Compound & Symmetry & Theory & Electron effective mass [m_e] \\
\hline
Na$_{5}$AgI$_{4}$ & I4/mmm, no. 139 & ML-r2SCAN+rVV10 & 0.40 \\